Predictions of a model fitted to DFT for real and hypothetical materials:

ML-DFT-r2SCAN run on (401̄)-oriented Cr₃RbO₅ surface (C2/m), from the bulk band edges finished: VBM depth below vacuum = 4.2 eV
ML-DFT-PBEsol run on RhInZr₂ (P6₃/mmc) finished: electrical resistivity at 300 K = 51 μΩ-cm
ML-DFT-r2SCAN run on purple plague/c-BN(001) finished: energy per unit interface area = 2.9 J m⁻²
ML-DFT-HSE06 run on Zn2GeSiAs4 (I-4), As vacancy (remark: further charges may be stable) finished: trap level Et − Ev (+/0) = 0.4 eV
ML-r2SCAN+rVV10 run on amorphous 51Ga₂O₃·33Al₂O₃·16La₂O₃ (remark: a learned potential made the glass) finished: mass density (ρ) = 4.8 g/cm3
ML-DFT-HSE06 run on Cr₂CaF₁₂ (P1̄) finished: electronic dielectric constant = 2.4
ML-r2SCAN+rVV10 run on Y₂Ag₅Se₇ (Pm3̄m) finished: bare plasma frequency ωpl = 2.9 eV
ML-r2SCAN with hybrid band edges run on amorphous neodymium oxide on AlGaAs₂ (remark: a learned potential made the glass; this method failed a lab check; 4f levels left out) finished: electron barrier height = 1.0 eV
ML-DD-r2SCANH with spin-orbit coupling run on Ca2PbO4 (Pbam) finished: estimated band-gap energy = 3.7 eV
an ML model of the study of adsorption in HSE06+D4 (starting from r2SCAN's structures) run on (131)-oriented Mg₅Ni surface (Cmmm) finished: HSE06-D4 adsorption energy of CO = -1.7 eV
ML-DFT-r2SCAN run on (0001)-oriented Mg₃₅Se surface (P3m1) finished: workfunction = 3.8 eV
ML-DFT-r2SCAN run on Be₁₆MnMgS₁₈ (P2₁), one beryllium and one sulfur atom with their lattice sites swapped, charge: 0 finished: ΔE for site exchange of a nearby atom pair = 7.4 eV